Machine-learning estimates, not calculations

## InGaZnO4 (space group P2/m), substitutional Hf on the Zn sublattice next to the Zn vacancy, an ordered alloy
ML-estimated HSE06 results
neutral binding energy: 5.44 eV

## wurtzite ZnO (space group P63mc), La_Zn-Mg_Zn pair
ML-HSE06 results
binding energy (Fermi level at the valence band's top): 0.02 eV

## β-Ga2O3, single Sc atom replacing Ga directly beside interstitial Co
ML-estimated HSE06 results
remark: shallow levels aren't counted
transition level below conduction band (+2/+1): 1.71 eV

## polar orthorhombic HfO2, phosphorus on the oxygen site paired with a beryllium interstitial
ML-HSE06 results
binding energy (positive if they attract) (between neutral defects): 1.93 eV

## GeO2, Ge-site Fe with an adjacent Ge vacancy carrying total charge 0, rutile
surrogate HSE06 results
migration energy: 3.25 eV

## MgO (space group Fm-3m), nearest-neighbor pair of an extra, interstitial manganese atom and gallium at an oxygen site
ML-estimated HSE06 results
binding energy of the pair in charge state +5: -1.11 eV

## alpha-GaN, F_N-Li_i complex
estimated HSE06 results
remark: shallow levels aren't counted
ε(+3/+1) − E_V: 1.96 eV

## bulk hexagonal BN, complex of iodine in place of one nitrogen atom and a sodium interstitial
surrogate HSE06 results
remark: shallow levels aren't counted
+1/-1 level below the conduction band minimum: 0.47 eV

## monoclinic ZrO2, indium on the zirconium site paired with an extra, interstitial nickel atom
ML-HSE06 results
binding energy (positive if they attract) (In_Zr(-1) + Ni_i(-1) → In_Zr–Ni_i(-2)): 0.29 eV

## α-Al2O3 (space group R-3c), F_O-O_i complex
surrogate HSE06 results
remark: shallow levels aren't counted
transition level above valence band (+2/+1): 0.74 eV

## silicon, Ge on Si's site next to Pt on Si's site
surrogate HSE06 results
binding energy of the +2 complex: 0.01 eV

## tungstenite (WS2) (space group P63/mmc), pair made of Re substituting for W and the vanadium interstitial
surrogate HSE06 results
association energy for Fermi level in the middle of the gap (energy cost of separating the pair): 0.35 eV

## 4H-SiC, Ag on C's site next to B on Si's site
ML-predicted HSE06 results
binding energy (positive if they attract) (Ag_C(+2) + B_Si(0) → Ag_C–B_Si(+2)): 2.63 eV

## β-Si3N4, first-neighbour pair formed by substitutional B on the Si site and Sn on the Si sublattice
surrogate HSE06 results
remark: shallow levels aren't counted
charge transition level (0/-1) below the conduction band minimum: 4.88 eV

## HfSiO4 (space group I41/amd), Mn on Hf's site next to Te on O's site
ML-predicted HSE06 results
binding energy (positive if they attract) (Mn_Hf(-2) + Te_O(0) → Mn_Hf–Te_O(-2)): 1.07 eV

## rutile SnO2, interstitially diffusing Si, q = +2
estimated r2SCAN results
energy barrier for diffusion (excluding formation): 1.15 eV